Rough figures, taken from calculations and perturbed at random.

For the Ge–Ge complex (Ge_Si–Ge_Si) in silicon (Si), we find the approximate DFT-HSE06 Eb for EF at the VBM (positive = bound) to be 0.1 eV.
For B on Ga's site next to interstitial Li in wurtzite GaN (P63mc), we find the approximate DFT-HSE06 Eb for EF at the VBM (positive = bound) to be about 0.32 eV.
The approximate PBE0 prediction for the Eb for (F_O-V_Si)^0 formed from F_O^+1 + V_Si^-1 (positive = bound) of F on O's site next to a vacancy of Si in HfSiO4 (I41/amd) (remark: the host may rearrange around F_O–v_Si(0); F_O–v_Si can rearrange into a lower defect; v_Si can rearrange into a lower defect) is 2.41 eV.
The table lists the approximate DFT-HSE06 Eb for EF at midgap (positive = bound) for the N–vacancy complex (N_P–V_In) in indium(III) phosphide (InP) (remark: N_P–v_In(+1) can rearrange into a lower defect; the host may rearrange around N_P–v_In(+1); N_P–v_In can rearrange into a lower defect; v_In can rearrange into a lower defect) as about 0.37 eV.
What does approximate DFT-HSE06 give for the Eb for (N_O-N_O)^0 formed from N_O^0 + N_O^0 (positive = bound) of the N–N complex (N_O–N_O) in rutile stannic oxide (P42/mnm)? about -0.29 eV.
Entry for the B–Hf complex (B_Al–Hf_Al) in aluminum nitride (AlN): approximate PBE0 Eb for (B_Al-Hf_Al)^+1 formed from B_Al^0 + Hf_Al^+1 (positive = bound) = about -0.23 eV.
[approximate PBE0] The Eb for (Al_Ga-Si_Ga)^+1 formed from Al_Ga^0 + Si_Ga^+1 (positive = bound) for the Al–Si complex (Al_Ga–Si_Ga) in beta-gallium(III) oxide (C2/m) is 0.2 eV.
When the Ga–vacancy complex (Ga_Zn–V_Zn) in IGZO (InGaZnO4) (P2/m, ordered mixed crystal) is treated with approximate DFT-HSE06, the Eb for EF at midgap (positive = bound) is 1.05 eV.
The Eb for (Ge_Ga-Li_Ga)^0 formed from Ge_Ga^+1 + Li_Ga^-1 (positive = bound) obtained with approximate DFT-HSE06 for the Ge–Li complex (Ge_Ga–Li_Ga) in gallium(III) nitride (GaN) is about 0.58 eV.
Within approximate DFT-HSE06, the Eb for (Al_Si-P_Si)^-4 formed from Al_Si^-1 + P_Si^-3 (positive = bound) for Al on Si's site next to P on Si's site in HfSiO4 (I41/amd) (remark: Al_Si–P_Si(-4) has rearranged away from the named sites; some electrons of Al_Si–P_Si(-4) may be the host's own; some electrons of P_Si(-3) may be the host's own) comes to -0.5 eV.
Our approximate DFT-r2SCAN estimate of the Eb for (Hf_Y-Hf_Y)^0 formed from Hf_Y^0 + Hf_Y^0 (positive = bound) for the Hf–Hf complex (Hf_Y–Hf_Y) in cubic yttria (Ia-3) is about 0.0 eV.
